Rough figures, taken from calculations and perturbed at random

{"compound": "wurtzite GaN", "space_group": "P63mc", "system": "nearest-neighbor pair of calcium in place of one gallium atom and substitutional beryllium on the gallium sublattice", "method": "approximate HSE06", "charge-neutral pair binding energy [eV]": 1.19}
{"compound": "monoclinic HfO2", "space_group": "P21/c", "system": "N replacing an O atom paired with S on the O site", "method": "approximate HSE06", "remark": "N_O–S_O(+7) has rearranged away from the named sites; N_O–S_O(+7) may not be converged; the host may rearrange around N_O(+3); a level of N_O–S_O may be missing", "complex binding energy, N_O(+3) + S_O(+4) → N_O–S_O(+7) [eV]": 1.29}
{"compound": "Si-I", "system": "1NN complex of In substituting for Si with substitutional S on the Si site", "method": "approximate HSE06", "binding energy for E_F pinned at the valence band's top [eV]": 1.71}
{"compound": "4H-SiC", "space_group": "P63mc", "system": "O_C-Sc_Si complex", "method": "approximate HSE06", "energy released by the reaction O_C(0) + Sc_Si(-1) → O_C–Sc_Si(-1) [eV]": 1.86}
{"compound": "cubic Y2O3", "system": "F substituting for O and the H_i defect side by side", "method": "approximate HSE06", "binding energy (positive if they attract) (F_O(+1) + H_i(+1) → F_O–H_i(+2)) [eV]": -0.22}
{"compound": "monoclinic ZrO2", "system": "N on O's site next to a vacancy of O", "method": "approximate HSE06", "binding energy (positive if they attract) (Fermi level at the conduction band's bottom) [eV]": 0.12}
{"compound": "zinc-blende GaAs", "system": "S_As-S_As complex", "method": "approximate HSE06", "pair binding energy at total charge +2 [eV]": -0.13}
{"compound": "monoclinic Ga2O3", "system": "substitutional Zn on the Ga sublattice beside C substituting for O", "method": "approximate HSE06", "pair binding energy (C_O(0) + Zn_Ga(-1) → C_O–Zn_Ga(-1)) [eV]": -0.55}
{"compound": "wurtzite AlN", "system": "nearest-neighbor pair of a Mg atom occupying an Al site and B on the Al site", "method": "approximate HSE06", "binding energy (positive if they attract) (B_Al(0) + Mg_Al(0) → B_Al–Mg_Al(0)) [eV]": 1.12}